Approximate values from a learned model for real and hypothetical materials (not simulated directly)

Task: estimate the ML-r2SCAN result for amorphous Al71Si22Sr7 oxynitride with 15% N (remark: a learned potential made the glass).
Answer: formation energy -2.78 eV/atom

Q: What does ML-r2SCAN give for amorphous AlO0.88N0.41 (remark: a learned potential made the glass)?
A: The formation energy is -2.44 eV/atom.

Task: estimate the ML-r2SCAN result for amorphous Si80Sc17Ti3 oxide (remark: a learned potential made the glass).
Answer: formation energy -3.03 eV/atom

Q: What does ML-r2SCAN give for amorphous Ge96Ti4 oxide (remark: a learned potential made the glass)?
A: The formation energy is -2.13 eV/atom.

Q: What does ML-r2SCAN give for amorphous (SiO2)0.59(SrO)0.41 (remark: a learned potential made the glass)?
A: The formation energy is -3.11 eV/atom.

Q: What does ML-r2SCAN give for amorphous (SrO)0.548(Al2O3)0.149(SiO2)0.262(Y2O3)0.042 (remark: a learned potential made the glass)?
A: The formation energy is -3.23 eV/atom.

Task: estimate the ML-r²SCAN+D3 result for amorphous As13Te67S20 (at.%) (remark: a learned potential made the glass).
Answer: formation energy 0.08 eV/atom

Task: estimate the ML-r2SCAN result for amorphous Ta52Ga48 oxynitride with 35% N (remark: a learned potential made the glass).
Answer: formation energy -1.98 eV/atom

Task: estimate the ML-r2SCAN result for amorphous Y0.47Si0.47Ti0.06O0.88N0.59 (remark: a learned potential made the glass).
Answer: formation energy -2.57 eV/atom

Q: What does ML-r²SCAN+D3 give for amorphous Ge17Sb11Te72 (remark: a learned potential made the glass)?
A: The formation energy is 0.05 eV/atom.

Q: What does ML-r²SCAN+D3 give for amorphous Ga20Ge26As9S45 (at.%) (remark: a learned potential made the glass)?
A: The formation energy is -0.35 eV/atom.

Task: estimate the ML-r²SCAN+D3 result for amorphous Ga9As13Sb17Te14S47 (at.%) (remark: a learned potential made the glass).
Answer: formation energy -0.22 eV/atom

Task: estimate the ML-r2SCAN result for amorphous Sb73Y17Sc10 oxide (remark: a learned potential made the glass).
Answer: formation energy -2.21 eV/atom

Q: What does ML-r2SCAN give for amorphous As71Sc29 oxynitride with 39% N (remark: a learned potential made the glass)?
A: The formation energy is -1.70 eV/atom.

Q: What does ML-r2SCAN give for amorphous Si50La41Ta9 oxide (remark: a learned potential made the glass)?
A: The formation energy is -3.29 eV/atom.

Task: estimate the ML-r²SCAN+D3 result for amorphous Si9As25Te66 (at.%) (remark: a learned potential made the glass).
Answer: formation energy 0.09 eV/atom